Machine-learning estimates, not calculations

At the ML-predicted HSE06 level, a complex of a single Al atom replacing Zr and the Zn-on-Hf substitution at nearest-neighbour separation in HfZrO4 (space group Pc) (an ordered alloy) shows a binding energy of the +1 complex of 1.11 eV.
According to estimated HSE06, the interstitial Ar atom [0] in AlAs (zinc-blende) has a migration enthalpy of 1.15 eV.
At the surrogate r2SCAN level, vacancy-mediated gold diffusion in TiSi2 (space group Fddd) (C54, on Si's site, paired with a vacancy of Si) shows a migration barrier of 1.47 eV.
At the surrogate hybrid DFT (HSE06) level, Ge on Ga's site next to interstitial vanadium (V, which isn't a vacancy) in wurtzite GaN (space group P63mc) (remark: shallow levels aren't counted) shows a (4+/3+) level relative to the valence band maximum of 0.76 eV.